* LaPd₅Bi₂ (space group I4/mmm, tetragonal): ML-r2SCAN imaginary part of the dielectric constant due to interband transitions at 5 eV 8.18
* Ca₃Ga₂Ge₂ (space group C2/m, monoclinic): ML-r2SCAN imaginary part of the dielectric constant due to interband transitions at 5 eV 6.89
* Al₅Ni₅IrRuPt₁₂ (space group P6̄m2, hexagonal): ML-r2SCAN imaginary part of the dielectric constant due to interband transitions at 5 eV 6.67
* DyAu2Sc2 (space group P4/nmm): ML-r2SCAN imaginary part of the dielectric constant due to interband transitions at 5 eV 7.30
* Ta₄Be₁₆Cu₅Mo₁₅ (space group Pmmm, orthorhombic): ML-r2SCAN imaginary part of the dielectric constant due to interband transitions at 5 eV 10.9
* Eu₂Pt₃Al₅ (space group Ibam, orthorhombic): ML-r2SCAN imaginary part of the dielectric constant due to interband transitions at 5 eV 7.59
* Ni₃PSe₄ (space group P4̄3m, cubic): ML-r2SCAN imaginary part of the dielectric constant due to interband transitions at 5 eV 5.78
* Y2Ir3Ge5 (space group Ibam): ML-r2SCAN imaginary part of the dielectric constant due to interband transitions at 5 eV 11.3